Predictions of a model fitted to DFT for real and hypothetical materials.

According to ML-r2SCAN+D3, a-As60Te29Se11 (remark: a learned potential made the glass) has a formation energy per atom (ΔEf) of 0.11 eV atom⁻¹.
At the ML-r2SCAN+D3 level, a-S40As36Sb24 (remark: a learned potential made the glass) shows a formation energy per atom (ΔEf) of -0.04 eV atom⁻¹.
According to ML-r2SCAN, amorphous Si32La28Al23Mg17 oxide (remark: a learned potential made the glass) has a formation energy per atom (ΔEf) of -3.24 eV atom⁻¹.
At the ML-r2SCAN+D3 level, a-Te61Ge22Se10Si5Ga2 (remark: a learned potential made the glass) shows a formation energy per atom (ΔEf) of 0.00 eV atom⁻¹.
According to ML-r2SCAN+D3, amorphous Ge22Si16Te44S18 (remark: a learned potential made the glass) has a formation energy per atom (ΔEf) of -0.11 eV atom⁻¹.
According to ML-r2SCAN+D3, amorphous Ge38Si8Sb13Se29Te12 (remark: a learned potential made the glass) has a formation energy per atom (ΔEf) of -0.04 eV atom⁻¹.
According to ML-r2SCAN, amorphous Sb70Ta16Sr14 oxide (remark: a learned potential made the glass) has a formation energy per atom (ΔEf) of -2.15 eV atom⁻¹.
At the ML-r2SCAN+D3 level, amorphous Al12S88 (remark: a learned potential made the glass) shows a formation energy per atom (ΔEf) of -0.21 eV atom⁻¹.
At the ML-r2SCAN level, a-SiO2-Ta2O5-TiO2 (molar ratio 87.2:6.4:6.4) (remark: a learned potential made the glass) shows a formation energy per atom (ΔEf) of -2.94 eV atom⁻¹.
According to ML-r2SCAN+D3, amorphous Ge17As16Te55S12 (remark: a learned potential made the glass) has a formation energy per atom (ΔEf) of 0.04 eV atom⁻¹.
At the ML-r2SCAN+D3 level, a-Se78Si18Ga4 (remark: a learned potential made the glass) shows a formation energy per atom (ΔEf) of -0.23 eV atom⁻¹.
According to ML-r2SCAN, amorphous Ga62Ta38 oxynitride with 14% N (remark: a learned potential made the glass) has a formation energy per atom (ΔEf) of -2.32 eV atom⁻¹.
At the ML-r2SCAN+D3 level, a-Te57Se15Sb14Si14 (remark: a learned potential made the glass) shows a formation energy per atom (ΔEf) of -0.04 eV atom⁻¹.
At the ML-r2SCAN level, amorphous Mg48Si44Al8 oxide (remark: a learned potential made the glass) shows a formation energy per atom (ΔEf) of -2.95 eV atom⁻¹.
According to ML-r2SCAN, a-Al0.67Si0.29Ta0.04O1.18N0.33 (remark: a learned potential made the glass) has a formation energy per atom (ΔEf) of -2.58 eV atom⁻¹.
According to ML-r2SCAN, amorphous As oxynitride with 17% N (remark: a learned potential made the glass) has a formation energy per atom (ΔEf) of -1.52 eV atom⁻¹.
At the ML-r2SCAN level, amorphous Si52Y35Sc13 oxynitride with 18% N (remark: a learned potential made the glass) shows a formation energy per atom (ΔEf) of -2.98 eV atom⁻¹.
According to ML-r2SCAN+D3, a-Se81Si12Ge7 (remark: a learned potential made the glass) has a formation energy per atom (ΔEf) of -0.15 eV atom⁻¹.
According to ML-r2SCAN, a-Si0.87Mg0.13O1.5N0.24 (remark: a learned potential made the glass) has a formation energy per atom (ΔEf) of -2.60 eV atom⁻¹.
At the ML-r2SCAN+D3 level, a-Se62As33Si5 (remark: a learned potential made the glass) shows a formation energy per atom (ΔEf) of -0.08 eV atom⁻¹.
According to ML-r2SCAN, a-GeO2-BaO (molar ratio 97:3) (remark: a learned potential made the glass) has a formation energy per atom (ΔEf) of -2.12 eV atom⁻¹.
At the ML-r2SCAN+D3 level, a-Te44S27Si19Ge6Se4 (remark: a learned potential made the glass) shows a formation energy per atom (ΔEf) of -0.22 eV atom⁻¹.
At the ML-r2SCAN+D3 level, amorphous As12Ge9Si13Se66 (remark: a learned potential made the glass) shows a formation energy per atom (ΔEf) of -0.21 eV atom⁻¹.
At the ML-r2SCAN level, amorphous Al67As26Sc7 oxynitride with 8% N (remark: a learned potential made the glass) shows a formation energy per atom (ΔEf) of -2.73 eV atom⁻¹.
At the ML-r2SCAN level, a-Al2O3-SiO2-La2O3 (molar ratio 36.1:49.6:14.3) (remark: a learned potential made the glass) shows a formation energy per atom (ΔEf) of -3.19 eV atom⁻¹.
According to ML-r2SCAN+D3, a-As41S19Ge17Si15Se8 (remark: a learned potential made the glass) has a formation energy per atom (ΔEf) of -0.10 eV atom⁻¹.
At the ML-r2SCAN level, amorphous Si51Sc25Y14Ta10 oxide (remark: a learned potential made the glass) shows a formation energy per atom (ΔEf) of -3.21 eV atom⁻¹.
According to ML-r2SCAN+D3, amorphous Si5Se88Ga7 (remark: a learned potential made the glass) has a formation energy per atom (ΔEf) of -0.08 eV atom⁻¹.
According to ML-r2SCAN+D3, a-Se44Ge32As12Si7S5 (remark: a learned potential made the glass) has a formation energy per atom (ΔEf) of -0.15 eV atom⁻¹.
According to ML-r2SCAN, a-La2O3-SiO2-SrO (molar ratio 44.9:30.4:24.6) (remark: a learned potential made the glass) has a formation energy per atom (ΔEf) of -3.43 eV atom⁻¹.
At the ML-r2SCAN+D3 level, a-S33As26Ge23Sb9Se9 (remark: a learned potential made the glass) shows a formation energy per atom (ΔEf) of -0.08 eV atom⁻¹.
At the ML-r2SCAN+D3 level, a-As46S27Se18Ge9 (remark: a learned potential made the glass) shows a formation energy per atom (ΔEf) of -0.04 eV atom⁻¹.